# Properties predicted by machine learning for materials that may not exist (not calculations)

We ran ML-r2SCAN on the (013) surface plane of orthorhombic calcium silver titanium sulfide (CaAg2TiS4) (Pnma) (from the bulk band edges) and found that its ionization energy is 5.89 eV. We ran ML-r²SCAN+rVV10 on the (110) surface of Cs2ZnGeTe4 (I-42m) and found that its surface energy per unit area is 0.28 J/m^2. We ran ML-r²SCAN with HSE06 band edges on the point defect K_Ba in trigonal barium copper tin sulfide (BaCu2SnS4) (P3_121) (remark: further charges may be stable) and found that its (0/-) level relative to the valence band maximum is 0.06 eV. We ran ML-r²SCAN+rVV10 on monolayer WSSe (S side down) on Ir(100) and found that its rigid work of separation is 1.65 J/m^2.